Actually the ML-estimated refractive index of InK3O3 is 1.69.
For GeBr0.25N0.75O, the room-temperature ML-estimated bulk modulus is 91 GPa.
Ag2CdGeO4 | ML-estimated melting point | 1182 K
-- ML-estimated bulk modulus of WCo2Sm4Sr2O13 is 150 gigapascals
Key facts about Al3P2Br6Cl3O5
• ML-estimated bulk modulus B: 11.6 gigapascals
The ML-estimated Debye temperature θ_D of KSmMo2O8 is 285 K at ambient temperature.
The ML-estimated smallest direct gap shown by In0.9Ga0.1P is 1.75 electron volts.
Sample: InAl7Te12 (P-1). Known ML-estimated thermal conductivity: 0.026 W/(cm K).